Estimates, from a fitted model

Columns: ML-estimated melting point [K]; ML-estimated coefficient of thermal conductivity [W/mK]; ML-estimated Debye temperature [kelvin]
SnTeS (C2/m, no. 12) 904 1.64 175
Sm4Zn15 1204 19.0 302
HoPt 2194 30.7 209
Ti₀.₉₈As₀.₀₂C₀.₉₇ 3264 40.2 922
Ta₀.₈Ti₀.₂C₀.₉₄ 3805 42.6 631
LuBr₃ 1227 1.48 136
Fe₃O 1360 9.9 329
YbSiPd 1580 14.8 236
Gd₅Mg₂₄ 1022 18.4 293
Cr₂.₄₇Pt₁.₅₃ 1888 13.1 357
CdNiI₄ 770 0.83 123
Na₆Sb₄Se₃O₂₂ 1099 2.13 369
Rb₂Ba₂O₃ 1244 1.08 199
I2O7 465 5.6 275
ScI₂ 1164 1.59 153
Na₈ZrNb₂Rh₂O₁₄ 1506 1.96 462